Surrogate-model predictions for possibly hypothetical materials (not first-principles results)

AlCa9B6PO22 [R-3c, no. 167], (11-20) surface plane / ML-DFT (r2SCAN) / estimated E_g,surf 3.68 eV
PdMg4Li2I2O14 [P2_1, no. 4] / ML-hybrid DFT (HSE06) / estimated E_g^dir (with SOC) 3.66 eV